Neural-network predictions for materials that may not exist (not first-principles results)

## TiV2C2 (Fddd)
ML-r²SCAN results
Pugh ratio (K/G): 1.9

## Ba2Zn3Ga (No. 8)
ML-r²SCAN results
Pugh ratio (K/G): 2.3

## Li2Ba4(O2)5 (No. 14)
ML-r²SCAN results
Pugh ratio (K/G): 2.0

## Ga6Sn4Pd2Rh3 (No. 187)
ML-r²SCAN results
Pugh ratio (K/G): 2.8

## Nb8In3Ga10Fe2Ag (Pmm2)
ML-r²SCAN results
Pugh ratio (K/G): 1.8

## Ca2MgAl (R3)
ML-r²SCAN results
Pugh ratio (K/G): 1.6

## Ni12IrPd3 (No. 221)
ML-r²SCAN results
Pugh ratio (K/G): 2.3

## Mn3Pt (No. 59)
ML-r²SCAN results
Pugh ratio (K/G): 1.9

## Mg4Pd3Sb4 (No. 215)
ML-r²SCAN results
Pugh ratio (K/G): 2.7

## InIrGa2 (No. 225)
ML-r²SCAN results
Pugh ratio (K/G): 5.1

## Mn3PbO4F12 (No. 2)
ML-r²SCAN results
Pugh ratio (K/G): 1.7

## Hf3CoNi2Al3 (No. 189)
ML-r²SCAN results
Pugh ratio (K/G): 2.3

## ZrAl8 (No. 139)
ML-r²SCAN results
Pugh ratio (K/G): 3.4

## Si2Ru2Zn2C (No. 12)
ML-r²SCAN results
Pugh ratio (K/G): 2.1

## Ag2Ga2Al3 (No. 2)
ML-r²SCAN results
Pugh ratio (K/G): 3.9

## Bi2(SO3)3 (P63/m)
ML-r²SCAN results
Pugh ratio (K/G): 1.7

## BaPtFeSb2 (No. 129)
ML-r2SCAN+rVV10 results
Pugh ratio (K/G): 2.3

## InGaAl2S6 (C2/c)
ML-r²SCAN results
Pugh ratio (K/G): 2.0

## YMgSi (No. 63)
ML-r²SCAN results
Pugh ratio (K/G): 1.3

## Lu2Ag3AuSi4 (No. 115)
ML-r²SCAN results
Pugh ratio (K/G): 2.9

## LaCuSnSeS2 (No. 63)
ML-r²SCAN results
Pugh ratio (K/G): 2.3

## Zr2Al7Co3Ir (No. 123)
ML-r²SCAN results
Pugh ratio (K/G): 1.6

## YScOSe2 (No. 129)
ML-r²SCAN results
Pugh ratio (K/G): 2.4

## La2PbPdO6 (No. 148)
ML-r2SCAN+U results
Pugh ratio (K/G): 3.0

## Ba3Bi3AsP (No. 4)
ML-r2SCAN+rVV10 results
Pugh ratio (K/G): 2.4

## SrLa3Al4Rh8 (No. 194)
ML-r²SCAN results
Pugh ratio (K/G): 2.5

## CaNiZnSn (No. 215)
ML-r²SCAN results
Pugh ratio (K/G): 2.7

## Y2Zn9Ga3 (No. 59)
ML-r²SCAN results
Pugh ratio (K/G): 1.7

## Lu2Ca4La (No. 156)
ML-r²SCAN results
Pugh ratio (K/G): 1.7

## Nb5Pd3RhN4 (Cmcm)
ML-r²SCAN results
Pugh ratio (K/G): 2.5

## Np2O2Se (No. 164)
ML-r²SCAN results
Pugh ratio (K/G): 1.9

## BaC2 (I4/mmm)
ML-r²SCAN results
Pugh ratio (K/G): 3.0